A fitted model's guesses for known or invented materials (not simulated directly):

compound	space group	system	method	remark	result
strontium titanium oxide SrTi4O9	C2, no. 5	N(O) center, in the growth that favours it most	ML-r2SCAN with HSE06 band edges	further charges may be stable	formation energy with Fermi level in mid gap 2.19 eV
BaTiO3	P4mm	F on O's site	an ML model of the study of a defect (r2SCAN, against HSE06's band edges)	further charges may be stable	defect's formation energy in mid-gap, under the growth that favours it -1.59 eV
strontium magnesium sulfide SrMg2S3	P-3m1, no. 164	O(Mg) center, in the growth that favours it most	ML-r2SCAN with HSE06 band edges	further charges may be stable	formation energy with Fermi level in mid gap 2.20 eV
yttrium zinc molybdenum oxide YZn2MoO6	I41/acd, no. 142	Y(Zn) center, in the growth that favours it most	ML-r2SCAN with HSE06 band edges	further charges may be stable	formation energy with Fermi level in mid gap 0.90 eV
barium cadmium antimonide Ba2Cd2Sb3	C2/m, no. 12	Sn(Sb) center, in the growth that favours it most	ML-r2SCAN with HSE06 band edges	further charges may be stable	formation energy with Fermi level in mid gap 0.80 eV
monoclinic dysprosium orthoniobate	-	Nb(Dy) center, in the growth that favours it most	ML-r2SCAN with HSE06 band edges	further charges may be stable	formation energy with Fermi level in mid gap -0.56 eV
Ca3SiO	R-3m, no. 166	H(i) center	an ML model of the study of a defect (r2SCAN, against HSE06's band edges)	further charges may be stable	defect's formation energy in mid-gap, under the growth that favours it 0.82 eV
chromium tungsten molybdenum oxide CrW2Mo2O15	P-1, no. 2	V(Cr) center, in the growth that favours it most	ML-r2SCAN with HSE06 band edges	further charges may be stable	formation energy with Fermi level in mid gap 5.05 eV